Surrogate-model predictions

| Compound | Symmetry | System | Theory | Result |
|---|---|---|---|---|
| corundum (Al2O3) | - | Ti occupying one Al site directly beside substitutional Mo on the Al site | ML-estimated HSE06 | binding energy (Fermi level at the valence band's top) -1.29 eV |
| monoclinic HfO2 | P21/c | Re on Hf's site next to S on O's site | surrogate HSE06 | charge-conserving binding energy for Re_Hf(0) + S_O(0) → Re_Hf–S_O(0) 0.77 eV |
| 4H-SiC | - | Ti occupying one C site in the first coordination shell of a single O interstitial | ML-predicted HSE06 | stabilization energy of the pair in Ti_C(0) + O_i(0) → Ti_C–O_i(0) 1.11 eV |
| wurtzite GaN | - | Mn occupying one Ga site with an extra O atom between lattice sites as its nearest neighbour | ML-estimated HSE06 | binding energy for E_F pinned at mid-gap 0.94 eV |
| cubic In2O3 | - | nearest-neighbor pair of a Cu_i interstitial and Be replacing an In atom | ML-estimated HSE06 | binding energy evaluated at the conduction band's bottom 1.3 eV |